Output of a DFT surrogate for real and hypothetical materials:

Q: What does ML-HSE06 give for amorphous Al73Si20Ta7 oxide (remark: a learned potential made the glass)?
A: The estimated band gap including tail states is 5.33 eV.

Task: estimate the ML-r²SCAN result for Li4NpS4 in C2/m.
Answer: formation energy from the elements -1.63 eV atom⁻¹